Machine-learning estimates, not calculations

At the estimated HSE06 level, a nearest-neighbor pair of interstitial sodium and an Al_Hf substitution in m-HfO2 (remark: shallow levels aren't counted) shows a E(+1/0) − E_VBM of 0.62 eV.